At the ML-DFT-r2SCAN level, YSc14Si (Amm2) shows a unscreened plasma energy of free electrons of 1.43 eV.

At the ML-r2SCAN+rVV10 level, La2NbO4 (P2/m) shows a unscreened plasma energy of free electrons of 2.17 eV.

According to ML-DFT-r2SCAN, Sc2MgIr4Ga (R-3m, no. 166) has a unscreened plasma energy of free electrons of 5.43 eV.

According to ML-DFT-r2SCAN, Ca3YSi2As6Rh7 (P4mm) has a unscreened plasma energy of free electrons of 3.35 eV.

At the ML-DFT-r2SCAN level, Sc2IrCuGa4 (Amm2, no. 38) shows a unscreened plasma energy of free electrons of 3.87 eV.

According to ML-DFT-r2SCAN, Au2ZrAl (P63/mmc, no. 194) has a unscreened plasma energy of free electrons of 3.30 eV.

According to ML-DFT-r2SCAN, Ir5CuPd2 (I4/mmm, no. 139) has a unscreened plasma energy of free electrons of 5.46 eV.

At the ML-DFT-r2SCAN level, Zr4FeCo3 (I4/mmm) shows a unscreened plasma energy of free electrons of 4.53 eV.